At the ML-DFT-r2SCAN level, a HfRh/AlP(001) Schottky junction shows a specific interface energy γi of 0.50 J/m^2.

According to ML-DFT-r2SCAN, an YAu/Si(110) Schottky junction, with B segregated at the interface has a specific interface energy γi of 0.43 J/m^2.

According to ML-DFT-r2SCAN, a WNi4/GaN(0001) Schottky junction has a specific interface energy γi of 2.14 J/m^2.

At the ML-DFT-r2SCAN level, a HfSi2/O-terminated diamond(110) Schottky junction shows a specific interface energy γi of -3.42 J/m^2.

According to ML-DFT-r2SCAN, a HfIr3/Si(111) Schottky junction, with Li segregated at the interface has a specific interface energy γi of -0.21 J/m^2.

According to ML-DFT-r2SCAN, a V3Ge/β-Ga2O3(100) Schottky junction has a specific interface energy γi of 0.28 J/m^2.

According to ML-DFT-r2SCAN, a MoIr3/4H-SiC(0001) Schottky junction has a specific interface energy γi of 0.74 J/m^2.

According to ML-DFT-r2SCAN, a HfW2/GaN(000-1) Schottky junction has a specific interface energy γi of -0.71 J/m^2.

At the ML-DFT-r2SCAN level, a La2Ni3/Ge(111) Schottky junction shows a specific interface energy γi of -1.58 J/m^2.

According to ML-DFT-r2SCAN, a NbSn2/O-terminated diamond(001) Schottky junction has a specific interface energy γi of -2.22 J/m^2.

At the ML-DFT-r2SCAN level, NbNi3 on GaN(0001) shows a specific interface energy γi of 1.92 J/m^2.

At the ML-DFT-r2SCAN level, a VAu2/ZnO(0001) Schottky junction shows a specific interface energy γi of -0.05 J/m^2.

At the ML-DFT-r2SCAN level, a FeSn/c-BN(001) Schottky junction shows a specific interface energy γi of 4.71 J/m^2.

According to ML-DFT-r2SCAN, ScNiSi on diamond(110) has a specific interface energy γi of 3.85 J/m^2.

At the ML-DFT-r2SCAN level, LaGa2 on AlGaSb2(001) shows a specific interface energy γi of 0.17 J/m^2.

At the ML-DFT-r2SCAN level, a TaNi2Ga/Si(111) Schottky junction, with In segregated at the interface shows a specific interface energy γi of 0.42 J/m^2.